Estimates from a network trained on simulations for real and hypothetical materials (not first-principles results):

We ran ML-r2SCAN meta-GGA on Bi1 In1 Pd9 Ti6 Zr1 (Cmmm) and found that its C_abs/V of a small sphere in water (700–1350 nm) is 5.64 μm²/μm³.